Crystal & Symmetry & Case & Method & Remark & Result \\
\hline
monoclinic Zr₃Sc₅Mn₂Si₁₀Pd₁₀ & Pm & - & ML-r²SCAN & probably metallic, and in good metals electrons carry most of the heat & amorphous limit of the lattice thermal conductivity 1.08 W/m·K \\
tetragonal ordered Hg₀.₅Zn₀.₅Te & I4̄2d & at T = 300 K & ML-r2SCAN+rVV10 & - & frequency below which phonons contribute 50% of κL 18.8 cm-1 \\